These calculated values have been blurred a little, so none is exact

## 4H-SiC, As on Si's site next to Cl on C's site
approximate HSE06 results
charge-conserving binding energy for As_Si(+1) + Cl_C(-1) + e⁻ → As_Si–Cl_C(-1): 1.23 eV

## Hf0.5Zr0.5O2 in hafnia's polar orthorhombic form, with Hf and Zr in alternate (001) planes, complex of the O_i defect and H at an interstitial site at nearest-neighbour separation
approximate HSE06 results
neutral binding energy: 2.34 eV

## wurtzite GaN, 1NN complex of Fe substituting for Ga with Be substituting for Ga
approximate HSE06 results
neutral-state association energy: 0.35 eV

## B1 MgO, scandium substituting for magnesium beside a gallium atom occupying a magnesium site
approximate HSE06 results
reaction energy gain for Ga_Mg(+1) + Sc_Mg(+1) → Ga_Mg–Sc_Mg(+2): -0.1 eV

## polar orthorhombic HfO2, extra O atom between lattice sites with Si on the Hf sublattice as its nearest neighbour
approximate HSE06 results
remark: the host may rearrange around O_i(+2)
binding energy (attraction positive) for Si_Hf(0) + O_i(+2) → Si_Hf–O_i(+2): 1.9 eV

## α-Al2O3 (R-3c), substitutional C on the Al site with the F_O substitutional defect as its nearest neighbour
approximate HSE06 results
remark: C_Al–F_O can rearrange into a lower defect
reaction energy gain for C_Al(-1) + F_O(+1) → C_Al–F_O(0): 1.13 eV

## h-BN, B substituting for N and B occupying one N site on neighbouring sites
approximate HSE06 results
defect-pair binding energy for B_N(-1) + B_N(0) → B_N–B_N(-1): 2.66 eV

## zinc-blende GaAs, Sn_Ga-V_Ga pair
approximate HSE06 results
remark: Sn_Ga–v_Ga can rearrange into a lower defect; v_Ga can rearrange into a lower defect
complex binding energy, Sn_Ga(+1) + v_Ga(-2) → Sn_Ga–v_Ga(-1): 0.36 eV

## orthorhombic Si2N2O, F on the O site next to P at a Si site
approximate HSE06 results
remark: some electrons of F_O–P_Si(-4) may be the host's own; F_O–P_Si(-4) may not be converged; some electrons of P_Si(-3) may be the host's own
binding energy of the complex formed via F_O(-1) + P_Si(-3) → F_O–P_Si(-4): 1.01 eV

## diamond cubic Si (Fd-3m), substitutional Zn on the Si sublattice paired with the Si vacancy
approximate HSE06 results
binding energy when E_F lies at mid-gap: 2.01 eV

## monoclinic ZrO2 (P21/c), substitutional Ga on the Zr site next to a single Ge atom replacing Zr
approximate HSE06 results
binding energy of the neutral pair: -0.12 eV

## CuAu-I ordered InGaAs2, complex of the As vacancy and an In vacancy, an ordered alloy
approximate HSE06 results
remark: v_In can rearrange into a lower defect
binding energy (attraction positive) for v_As(+1) + v_In(0) → v_As–v_In(+1): 1.7 eV

## rhombohedral LaAlO3 (R-3c), O vacancy beside the La vacancy
approximate HSE06 results
binding energy with pair and constituents neutral: 7.94 eV

## β-Ga2O3, Zr substituting for Ga paired with an O interstitial
approximate HSE06 results
binding energy evaluated at the host's own trapped hole's level: 0.06 eV

## SiGe, ordered as zinc blende (the real alloy is random), P on Ge's site next to interstitial F
approximate HSE06 results
remark: F_i can rearrange into a lower defect
neutral complex dissociation energy: 2.23 eV

## anatase TiO2, Al on Ti's site next to F on O's site
approximate HSE06 results
remark: the host may rearrange around Al_Ti(+1)
binding energy when E_F lies at the host's own trapped hole's level: -0.05 eV

## wurtzite AlN, nearest-neighbor pair of silicon in place of one aluminum atom and hafnium substituting for aluminum
approximate HSE06 results
binding energy at E_F = mid-gap: -0.23 eV

## zinc-blende AlAs, O on the As sublattice and the Be-on-Al substitution side by side
approximate HSE06 results
binding energy (positive if they attract) (Fermi level at the valence band's top): 0.89 eV

## beta-Si3N4, nearest-neighbour pair of the Hf_Si substitutional defect and an empty Si lattice site
approximate HSE06 results
remark: Hf_Si–v_Si(-4) may not be converged; Hf_Si–v_Si can rearrange into a lower defect; v_Si can rearrange into a lower defect
binding energy evaluated at mid-gap: 1.62 eV

## bixbyite In2O3 (Ia-3), Hf on In's site next to Zn on In's site
approximate HSE06 results
pair binding energy at total charge 0: 0.71 eV

## α-quartz SiO2, As on Si's site next to interstitial F
approximate HSE06 results
remark: the host may rearrange around As_Si–F_i(-2); F_i can rearrange into a lower defect
binding energy (positive if they attract) (As_Si(-1) + F_i(-1) → As_Si–F_i(-2)): -0.4 eV

## bixbyite Y2O3, Ca_Y-V_O complex
approximate HSE06 results
binding energy of the pair in charge state +1: 0.74 eV

## crystalline InGaZnO4, with Ga and Zn ordered in rows, Zn monovacancy in the first coordination shell of Al on the Ga sublattice
approximate HSE06 results
remark: the host may rearrange around Al_Ga–v_Zn(+1); a lower state of Al_Ga–v_Zn(+1) may be missing; Al_Ga–v_Zn can rearrange into a lower defect; the host may rearrange around v_Zn(+1); a lower state of v_Zn(+1) may be missing
binding energy (positive if they attract) (Fermi level at the valence band's top): 0.05 eV

## wurtzite ZnO, silver replacing a zinc atom paired with gallium at a zinc site
approximate HSE06 results
binding energy associated with Ag_Zn(-1) + Ga_Zn(+1) → Ag_Zn–Ga_Zn(0): 0.17 eV

## quartz-type GeO2, Al_Ge-F_O complex
approximate HSE06 results
binding energy (positive if they attract) (between neutral defects): 4.41 eV

## zircon, ZrSiO4, nearest-neighbour configuration of N on the O sublattice and a single O vacancy
approximate HSE06 results
pair binding energy at total charge -3: -0.34 eV

## C (Fd-3m), complex of the Mg-on-C substitution and As substituting for C at nearest-neighbour separation
approximate HSE06 results
binding energy (positive if they attract) (Fermi level at the valence band's top): 1.85 eV

## bixbyite Sc2O3, F_O-Mg_Sc pair
approximate HSE06 results
binding energy (attraction positive) for F_O(+1) + Mg_Sc(-1) → F_O–Mg_Sc(0): 0.67 eV

## cubic BAs (F-43m), H atom at an interstitial site beside a vacant As site
approximate HSE06 results
remark: v_As–H_i(0) can rearrange into a lower defect; v_As–H_i can rearrange into a lower defect; v_As(0) can rearrange into a lower defect
defect-pair binding energy for v_As(0) + H_i(0) → v_As–H_i(0): 3.95 eV

## 2H-WS2, Nb on W's site next to a vacancy of W
approximate HSE06 results
neutral complex dissociation energy: 0.02 eV

## zinc-blende InP, O on P's site next to a vacancy of In
approximate HSE06 results
remark: O_P–v_In can rearrange into a lower defect; v_In(0) can rearrange into a lower defect; the host may rearrange around v_In(0); v_In can rearrange into a lower defect
binding energy in the neutral charge state: 1.95 eV